Surrogate-model predictions (not simulated directly)

nickel germanate (space group No. 74), (101) slab | ML-RPBE | E<sub>ad</sub> of H using RPBE -0.49 eV
silver zinc aluminum telluride AgZn<sub>2</sub>AlTe<sub>4</sub> (space group No. 19), (001) slab | ML-BEEF-vdW, on RPBE's structures | BEEF-vdW hydrogen adsorption energy E<sub>ads</sub> 1.16 eV
chromium titanium oxide Cr<sub>7</sub>TiO<sub>12</sub> (space group No. 1), (110) slab | ML-RPBE | E<sub>ad</sub> of O using RPBE 0.22 eV
scandium ruthenium antimonide ScRu<sub>2</sub>Sb (space group No. 225), (331) slab | ML-RPBE | E<sub>ad</sub> of H using RPBE -0.72 eV
CaMnGeO4 (space group Pnma), (201) surface | ML-r2SCAN | adsorption energy E<sub>ads</sub> of Cl at the r2SCAN level -1.32 eV
Sr3CrSnPdO9 (space group Cc), (112) surface | an ML model of the study of adsorption in HSE06+D4 (starting from r2SCAN's structures) | energy of adsorption of OH from the D4-corrected HSE06 hybrid functional 0.16 eV
Hf3InN (space group Cmcm), (113) surface | an ML model of the study of adsorption in HSE06+D4 (starting from r2SCAN's structures) | energy of adsorption of NH<sub>3</sub> from the D4-corrected HSE06 hybrid functional -1.53 eV
intermetallic Re<sub>3</sub>Os (space group No. 223), (100) slab | ML-RPBE | E<sub>ad</sub> of C using RPBE 1.12 eV
nickel rhodium boride Ni<sub>3</sub>RhB<sub>4</sub> (space group No. 6), (120) slab | ML-RPBE | ΔE<sub>ads</sub>(CO) at the RPBE level -1.09 eV
BeGa2S4 (space group I-42m), (103) surface | ML-r2SCAN | adsorption energy E<sub>ads</sub> of O at the r2SCAN level 1.35 eV
intermetallic FeNi<sub>6</sub>Zn (space group No. 123), (110) slab | ML-RPBE | E<sub>ad</sub> of O using RPBE -0.10 eV
HfO<sub>2</sub>Cl<sub>2</sub> (space group No. 12), (001) slab | ML-RPBE | E<sub>ad</sub> of O using RPBE 3.40 eV